Task: estimate the ML-r2SCAN+rVV10 with HSE06 band edges result for sulfur incorporated on the nitrogen sublattice (SN) in BN [P6_3/mmc] (remark: further charges may be stable).
Answer: transition level above valence band (+1/0) 4.06 eV

Q: What does ML-r2SCAN with HSE06 band edges give for interstitial B in Na3BN2 [P21/c] (remark: further charges may be stable)?
A: The transition level above valence band (+1/0) is 2.26 eV.

Q: What does ML-r2SCAN with HSE06 band edges give for cesium on the nitrogen site (CsN) in CsSc2O2N [P-1] (remark: further charges may be stable)?
A: The transition level above valence band (+1/0) is 2.55 eV.

Task: estimate the ML-r2SCAN+rVV10 with HSE06 band edges result for the tin vacancy (VSn) in Rb3SnBr6 [R-3] (remark: further charges may be stable).
Answer: transition level above valence band (+1/0) 0.41 eV

Task: estimate the ML-r2SCAN+rVV10 with HSE06 band edges result for iron incorporated on the magnesium sublattice (FeMg) in BaMg2Bi2 [P-3m1] (remark: further charges may be stable).
Answer: transition level above valence band (+1/0) 0.13 eV

Task: estimate the ML-hybrid DFT (HSE06) result for the phosphorus vacancy (VP) in Cs2Rb3SnP3 [P2_1/c] (remark: further charges may be stable).
Answer: transition level above valence band (+1/0) 1.27 eV

Task: estimate the ML-r2SCAN with HSE06 band edges result for Br on Se's site in La2Ag2O2TeSe [P4mm] (remark: further charges may be stable).
Answer: transition level above valence band (+1/0) 1.79 eV

Task: estimate the ML-r2SCAN with HSE06 band edges result for silicon incorporated on the gallium sublattice (SiGa) in ordered Ga1.75Al0.25O3 [P-1] (remark: further charges may be stable).
Answer: transition level above valence band (+1/0) 4.37 eV

Q: What does ML-hybrid DFT (HSE06) give for As on Si's site in Cu2CdSiTeSe3 [Cm] (remark: further charges may be stable)?
A: The transition level above valence band (+1/0) is 0.84 eV.

Q: What does ML-hybrid DFT (HSE06) give for F on O's site in Zr3TiO8 [I-42m] (remark: further charges may be stable)?
A: The transition level above valence band (+1/0) is 4.20 eV.

Q: What does ML-r2SCAN+rVV10 with HSE06 band edges give for lithium incorporated on the molybdenum sublattice (LiMo) in MoTe2 [P6_3/mmc] (remark: further charges may be stable)?
A: The transition level above valence band (+1/0) is 0.28 eV.

Q: What does ML-r2SCAN with HSE06 band edges give for fluorine incorporated on the selenium sublattice (FSe) in Th2Se5 [Pbcn] (remark: further charges may be stable)?
A: The transition level above valence band (+1/0) is 0.96 eV.

Task: estimate the ML-hybrid DFT (HSE06) result for interstitial Ag in In7Ag3S16 [Ibam] (remark: further charges may be stable).
Answer: transition level above valence band (+1/0) 1.33 eV

Q: What does ML-r2SCAN with HSE06 band edges give for arsenic on the gallium site (AsGa) in ordered Ga0.25Al0.75As [P-43m] (remark: further charges may be stable)?
A: The transition level above valence band (+1/0) is 1.04 eV.

Q: What does ML-r2SCAN with HSE06 band edges give for Tm on Ca's site in Ca3SiO [Pnma] (remark: further charges may be stable; 4f levels left out)?
A: The transition level above valence band (+1/0) is 0.63 eV.

Q: What does ML-r2SCAN with HSE06 band edges give for chlorine incorporated on the oxygen sublattice (ClO) in wolframite-type InNbO4 (remark: further charges may be stable)?
A: The transition level above valence band (+1/0) is 3.95 eV.

Task: estimate the ML-hybrid DFT (HSE06) result for fluorine incorporated on the oxygen sublattice (FO) in K2CdO2 [Pbcn] (remark: further charges may be stable).
Answer: transition level above valence band (+1/0) 2.57 eV

Task: estimate the ML-hybrid DFT (HSE06) result for sulfur on the gallium site (SGa) in BiGaIr2S6 [P2_1/m] (remark: further charges may be stable).
Answer: transition level above valence band (+1/0) 0.35 eV

Task: estimate the ML-PBE0 result for Nb on Zr's site in ZrO2 [P21/c] (remark: further charges may be stable).
Answer: transition level above valence band (+1/0) 3.93 eV

Q: What does ML-hybrid DFT (HSE06) give for interstitial scandium (Sc_i) in Y5ScP6 [Cc] (remark: further charges may be stable)?
A: The transition level above valence band (+1/0) is 0.34 eV.

Task: estimate the ML-hybrid DFT (HSE06) result for silicon on the lithium site (SiLi) in Li4SiO4 [Cmcm] (remark: further charges may be stable).
Answer: transition level above valence band (+1/0) 5.51 eV

Q: What does ML-DD-RSH-CAM give for magnesium incorporated on the hafnium sublattice (MgHf) in Hf3Pt4Sb4 [P-42_1c] (remark: further charges may be stable)?
A: The transition level above valence band (+1/0) is 0.01 eV.

Q: What does ML-hybrid DFT (HSE06) give for aluminum incorporated on the zinc sublattice (AlZn) in Cu2ZnGeS4 [Pmn2_1] (remark: further charges may be stable)?
A: The transition level above valence band (+1/0) is 1.71 eV.

Task: estimate the ML-r2SCAN with HSE06 band edges result for lanthanum incorporated on the mercury sublattice (LaHg) in HgAl2S2 [R-3m] (remark: further charges may be stable).
Answer: transition level above valence band (+1/0) 1.49 eV